Estimates for ideal, clean interfaces

With ML-predicted r²SCAN+rVV10, we obtain for chromium aluminum carbide (0001) covered by manganese aluminum (001) a work of separation of 5.18 J m-2.
Calculations on boron phosphide (111)B covered by protactinium(101) with ML-predicted r²SCAN+rVV10 (remark: this method failed a lab check: work of separation) yield a work of separation of 3.49 J m-2.
With ML-predicted r²SCAN+rVV10, we obtain for manganese dioxide (100) covered by lithium triborate (100) a work of separation of 1.34 J m-2.
Calculations on Fm-3m Au(110) on P-3m1 HfTe2(0001) with ML-predicted r²SCAN+rVV10 yield a work of separation of 0.89 J m-2.
With ML-predicted r²SCAN+rVV10, we obtain for BaMoO<sub>3</sub>(110) covered by titanium(10-11) a work of separation of 3.3 J m-2.
Calculations on BaNbO<sub>3</sub>(110) covered by MnIr(110) with ML-predicted r²SCAN+rVV10 yield a work of separation of 1.84 J m-2.
Calculations on silver(001) on top of fluorite-type strontium fluoride (110) with ML-predicted r²SCAN+rVV10 (remark: this method failed a lab check: a work of adhesion's change between two substrates) yield a work of separation of 0.46 J m-2.
Calculations on boron subphosphide (10-11) covered by chromium(100) with ML-predicted r²SCAN+rVV10 (remark: this method failed a lab check: work of separation) yield a work of separation of 4.07 J m-2.
Calculations on thallium(0001) on top of fluorite-type ceria(111) with ML-predicted r²SCAN+rVV10 (remark: this method failed a lab check: a work of adhesion's change between two substrates) yield a work of separation of 0.7 J m-2.
Calculations on P6/mmm LaGa2(10-11) on Pmn21 TaIrTe4(001) with ML-predicted r²SCAN+rVV10 yield a work of separation of 0.76 J m-2.
With ML-predicted r²SCAN+rVV10, we obtain for Sc(0001) on Nb2C(01−12) (anti-CdI2 structure) (remark: this method has passed no lab check, and failed one on pairs that react) a work of separation of 3.31 J m-2.
With ML-predicted r²SCAN+rVV10, we obtain for Mo<sub>3</sub>B<sub>2</sub>(100) covered by erbium(10-10) a work of separation of 4.02 J m-2.